Within ML-r²SCAN, hexagonal Pd₁₇Cu₄Ga₆Ca₁₉ (space group P6̄m2, #187) is found to have an optical absorption per unit volume of a small spherical particle in water between 400 and 700 nm of 30.1 μm²/μm³.

tetragonal AuPt₈AlLa₄ (space group I4mm, #107) was studied in ML-r²SCAN, where its optical absorption per unit volume of a small spherical particle in water between 400 and 700 nm equals 14.5 μm²/μm³.

orthorhombic PtSc₅Si₂ (space group Pbam, #55) was studied in ML-r²SCAN, where its optical absorption per unit volume of a small spherical particle in water between 400 and 700 nm equals 18.1 μm²/μm³.

tetragonal ordered Zr₀.₇₅Ti₀.₂₅W (space group P4/mmm, #123) was studied in ML-r²SCAN, where its optical absorption per unit volume of a small spherical particle in water between 400 and 700 nm equals 13.6 μm²/μm³.

Within ML-r²SCAN, La4Y15Ni7N18 (space group P2/m) is found to have an optical absorption per unit volume of a small spherical particle in water between 400 and 700 nm of 15.4 μm²/μm³.

rhombohedral GaCuSrBa (space group R3m, #160) was studied in ML-r2SCAN+rVV10, where its optical absorption per unit volume of a small spherical particle in water between 400 and 700 nm equals 49.9 μm²/μm³.

Sc2Mn4Co3C3 (space group P6/mmm) was studied in ML-r²SCAN, where its optical absorption per unit volume of a small spherical particle in water between 400 and 700 nm equals 14.1 μm²/μm³.

Within ML-r²SCAN, tetragonal Zn₃Pt₁₂Ni (space group P4/mmm, #123) is found to have an optical absorption per unit volume of a small spherical particle in water between 400 and 700 nm of 13.8 μm²/μm³.

tetragonal In₃RhTi₄ (space group P4/mmm, #123) was studied in ML-r²SCAN, where its optical absorption per unit volume of a small spherical particle in water between 400 and 700 nm equals 14.2 μm²/μm³.

Within ML-r²SCAN, tetragonal AlPd₂HfSr (space group I4̄m2, #119) is found to have an optical absorption per unit volume of a small spherical particle in water between 400 and 700 nm of 22.5 μm²/μm³.

Within ML-r²SCAN, trigonal SnMoRuMg (space group P3m1, #156) is found to have an optical absorption per unit volume of a small spherical particle in water between 400 and 700 nm of 9.3 μm²/μm³.

Within ML-r²SCAN, Ba2CaFe2Pd2Rh4 (space group Pn-3) is found to have an optical absorption per unit volume of a small spherical particle in water between 400 and 700 nm of 14.8 μm²/μm³.

tetragonal Rh₃Zn₂SiAs₄ (space group P4̄m2, #115) was studied in ML-r²SCAN, where its optical absorption per unit volume of a small spherical particle in water between 400 and 700 nm equals 13.8 μm²/μm³.

Within ML-r²SCAN, monoclinic InPdMg₃ (space group C2/m, #12) is found to have an optical absorption per unit volume of a small spherical particle in water between 400 and 700 nm of 12.8 μm²/μm³.

tetragonal La₅MgCa₄ (space group P4/mmm, #123) was studied in ML-r²SCAN, where its optical absorption per unit volume of a small spherical particle in water between 400 and 700 nm equals 29.2 μm²/μm³.

Within ML-r²SCAN, tetragonal Ga₂IrMgCo (space group P4/mmm, #123) is found to have an optical absorption per unit volume of a small spherical particle in water between 400 and 700 nm of 19.2 μm²/μm³.